Estimates from a network trained on simulations for real and hypothetical materials.

## osmium(0001) on a lithium tantalate (11−20) substrate
ML-r2SCAN+rVV10 with HSE06 band edges results
barrier height Φ<sub>Bn</sub>: 1.8 eV

## Pmn2<sub>1</sub> Cu<sub>2</sub>MgSiSe<sub>4</sub>(010)/R-3m boron(01-12) stack
ML-r2SCAN+rVV10 with HSE06 band edges results
valence band offset E<sub>v</sub>(Cu<sub>2</sub>MgSiSe<sub>4</sub>) − E<sub>v</sub>(B): -0.6 eV

## La2GaCu4As2N (Cmcm)
ML-DFT (r2SCAN) results
ΔE<sub>f</sub>: -0.7 eV/atom

## I4/mmm Ca<sub>4</sub>As<sub>2</sub>O(001)/R-3m KLaO<sub>2</sub>(10-14) stack
ML-r2SCAN+rVV10 with HSE06 band edges results
valence band offset E<sub>v</sub>(Ca<sub>4</sub>As<sub>2</sub>O) − E<sub>v</sub>(KLaO<sub>2</sub>): 2.8 eV

## CaBiAsO<sub>4</sub>Cl<sub>2</sub> (P-1)
ML-r2SCAN+rVV10 results
m<sub>e</sub>*: 1.1 m_0

## PrNiBi3Sb2 (P4mm), (110) surface
ML-DFT (r2SCAN) results
workfunction: 4.1 eV

## GaP (gallium(III) phosphide) (P6<sub>3</sub>mc), S<sub>P</sub>
ML-r2SCAN with HSE06 band edges results
remark: further charges may be stable
ε(-/0) − E<sub>v</sub>: 2.2 eV

## Hf<sub>4</sub>LuH<sub>3</sub> (P6<sub>3</sub>/mmc), (10-10)-oriented surface
ML-r2SCAN+rVV10 results
workfunction: 3.8 eV